# Approximate values from a learned model for real and hypothetical materials (not calculations)

| crystal | space group | theory | high-frequency dielectric constant |
|---|---|---|---|
| PoTa₂O₆ | P4₂/mnm | ML-r2SCAN+U and HSE06 | 6.24 |
| SrCa7MgPt7F40 | P4/nmm | ML-r2SCAN and HSE06 | 2.49 |
| ordered Mg₀.₂₅Cd₀.₃₇₅Hg₀.₃₇₅Se | P2 | ML-r2SCAN and r2SCAN+rVV10 | 7.00 |
| ZnIn2Te3S | P1 | ML-HSE06 hybrid DFT | 7.66 |